Surrogate-model predictions

estimated r2SCAN+rVV10 predicts that TiGa3(001) [I4/mmm] on Bi2Ru2O7(100) [Fd-3m] has an interface separation energy of 2.6 J/m².
estimated r2SCAN+rVV10 gives P3121 BaZnO2(01-12) on F-43m TiPtGe(100) an interface separation energy of 2 J/m².
estimated r2SCAN+rVV10 predicts that Nb(110) [Im-3m] on LuRh2(111) [Fd-3m] has an interface separation energy of 5 J/m².
estimated r2SCAN+rVV10 gives P63mc CdSe(10-10) on R3m Sb2TeSe2(0001) an interface separation energy of 0.3 J/m².
estimated r2SCAN+rVV10 predicts that I4/mcm RbN3(100) on R-3m LaCuO2(01-12) has an interface separation energy of 0.7 J/m².
estimated r2SCAN+rVV10 predicts that Pm(0001) [P6_3/mmc] on Ge(110) [Fd-3m] (remark: this method failed a lab check: work of separation) has an interface separation energy of 2.6 J/m².
estimated r2SCAN+rVV10 gives PrCd(111) [Pm-3m] on SrHg(110) [Pm-3m] an interface separation energy of 1.4 J/m².
estimated r2SCAN+rVV10 predicts that Hf5Ge3(0001) [P6_3/mcm] on PrH2(111) [Fm-3m] has an interface separation energy of 2 J/m².